# A fitted model's guesses (not first-principles results)

crystal & functional & remark & valence-band offset (first layer minus the second layer) [eV] \\
\hline
SrHf0.5Ti0.5O3/PbTiO3 on LaScO3(001) & an ML model of a dielectric-dependent hybrid + SOC & this method failed a lab check & -1.26 \\
K0.5Na0.5TaO3/Ba0.5Ca0.5Zr0.25Hf0.75O3 on BiScO3(001) & an ML model of a dielectric-dependent hybrid + SOC & this method failed a lab check & 0.38 \\
β-Ga$_{2}$O$_{3}$–β-Al$_{0.25}$In$_{0.5}$Ga$_{1.25}$O$_{3}$ heterointerface grown on β-Al$_{0.25}$Ga$_{1.75}$O$_{3}$(010) & an ML model of a dielectric-dependent hybrid + SOC & this method failed a lab check & -0.18 \\
β-Al$_{0.5}$Ga$_{1.5}$O$_{3}$–β-Al$_{1.25}$In$_{0.25}$Ga$_{0.5}$O$_{3}$ heterointerface grown on β-In$_{0.25}$Ga$_{1.75}$O$_{3}$(010) & an ML model of a dielectric-dependent hybrid + SOC & this method failed a lab check & 0.23 \\
β-Al$_{0.5}$In$_{0.25}$Ga$_{1.25}$O$_{3}$–β-Al$_{1.5}$In$_{0.5}$O$_{3}$ heterointerface grown on β-Ga$_{2}$O$_{3}$(−201) & an ML model of a dielectric-dependent hybrid + SOC & this method failed a lab check & 0.20 \\
CaHf$_{0.25}$Sn$_{0.75}$O$_{3}$–NaTaO$_{3}$ heterointerface grown on Na$_{0.5}$Ag$_{0.5}$SbO$_{3}$(001) & an ML model of a dielectric-dependent hybrid + SOC & this method failed a lab check & -0.28 \\
Ba$_{0.5}$Pb$_{0.5}$Hf$_{0.25}$Sn$_{0.75}$O$_{3}$–SrZrO$_{3}$ heterointerface grown on Sr$_{0.5}$Pb$_{0.5}$Sn$_{0.75}$Ti$_{0.25}$O$_{3}$(001) & an ML model of a dielectric-dependent hybrid + SOC & this method failed a lab check & 0.56 \\
Ca0.5Pb0.5HfO3/La0.5Bi0.5ScO3 on Ba0.5Ca0.5ZrO3(001) & an ML model of a dielectric-dependent hybrid + SOC & this method failed a lab check & 0.23 \\
Sr$_{0.5}$Pb$_{0.5}$SnO$_{3}$–Ba$_{0.5}$Sr$_{0.5}$ZrO$_{3}$ heterointerface grown on BiSc$_{0.25}$Lu$_{0.75}$O$_{3}$(001) & an ML model of a dielectric-dependent hybrid + SOC & this method failed a lab check & 0.84 \\
SrGeO$_{3}$–La$_{0.5}$Bi$_{0.5}$InO$_{3}$ heterointerface grown on Ba$_{0.5}$Sr$_{0.5}$Sn$_{0.25}$Ti$_{0.75}$O$_{3}$(001) & an ML model of a dielectric-dependent hybrid + SOC & this method failed a lab check & -0.69 \\
KNb$_{0.75}$Sb$_{0.25}$O$_{3}$–CaSnO$_{3}$ heterointerface grown on CaHfO$_{3}$(001) & an ML model of a dielectric-dependent hybrid + SOC & this method failed a lab check & 0.61 \\
Y0.5Bi0.5ScO3/K0.5Ag0.5Ta0.75Nb0.25O3 on KTaO3(001) & an ML model of a dielectric-dependent hybrid + SOC & this method failed a lab check & 0.65 \\
La0.5Bi0.5Al0.5Sc0.5O3/NaSbO3 on SrTiO3(001) & an ML model of a dielectric-dependent hybrid + SOC & this method failed a lab check & 1.48 \\
AgNbO3/BiLuO3 on NaTa0.75Nb0.25O3(001) & an ML model of a dielectric-dependent hybrid + SOC & this method failed a lab check & -0.31 \\
β-Al$_{1.5}$Ga$_{0.5}$O$_{3}$–β-AlIn$_{0.25}$Ga$_{0.75}$O$_{3}$ heterointerface grown on β-Ga$_{2}$O$_{3}$(010) & an ML model of a dielectric-dependent hybrid + SOC & this method failed a lab check & -0.04 \\
LaScO$_{3}$–YLuO$_{3}$ heterointerface grown on La$_{0.5}$Bi$_{0.5}$ScO$_{3}$(001) & an ML model of a dielectric-dependent hybrid + SOC & this method failed a lab check & -0.38 \\